Machine-learning estimates for known or invented materials

Ga₀.₁₈₇₅Al₀.₈₁₂₅Sb/In₀.₂₅Ga₀.₇₅As₀.₇₅Sb₀.₂₅ interface, coherently strained to (001)-oriented AlAs₀.₀₆₂₅Sb₀.₉₃₇₅; ML-HSE06+SOC (remark: this method failed a lab check); Ev(Al₀.₈₁₂₅Ga₀.₁₈₇₅Sb) - Ev(In₀.₂₅Ga₀.₇₅As₀.₇₅Sb₀.₂₅): -0.19 eV
non-crystalline Si₀.₅₁Al₀.₄₄Ta₀.₀₅O₁.₂₉N₀.₃₄₃; ML-r²SCAN (remark: a learned potential made the glass); estimated bandgap with tail states: 3.41 eV
SrCu14Si (R-3m); ML-r²SCAN; estimated band gap Eg: 0.00 eV
fcc Au, isolated Al impurity; ML-r²SCAN; ΔH_sol (elemental solute reference): -0.82 eV
Cs₃(B₁₂H₁₂)Br (R3̄m); ML-r²SCAN (remark: without LO-TO splitting); highest optical phonon frequency at Γ: 2638 1/cm
ordered Hg₀.₅Zn₀.₅Se (Pbcn), at 300 K; ML-r²SCAN+rVV10; kL (no isotope scattering): 1.07 W/(m K)
Zr₄SiC₂S (P6̄m2); ML-rev-vdW-DF2; formation energy from the elements: -1.17 eV atom⁻¹
tetragonal SnO₂(110) on top of cubic LiZnP(110); ML-r²SCAN+rVV10 (remark: this method failed a lab check); work of interfacial separation: 1.26 J m-2